Rough figures, taken from calculations and perturbed at random

At the approximate HSE06 level, the Al_Zr-Si_Zr complex in monoclinic ZrO2 shows a binding energy (positive if they attract) (between neutral defects) of 1.31 eV.

At the approximate HSE06 level, F on the C site paired with Ge at a Si site in 4H-SiC (P63mc) shows a +3/+1 thermodynamic level (from VBM) of 0.91 eV.